C5H12ClGaO in P2_1/c, monoclinic by ML-HSE06 hybrid DFT => estimated E_gap 6.4 eV